Estimates, from a fitted model

If I recall correctly, Rb₃Cd₃PdSe₂Cl₁₅ has an ML-estimated elastic constant C44 of 5.2 GPa.
If I recall correctly, INiP has an ML-estimated elastic constant C44 of 5.7 GPa.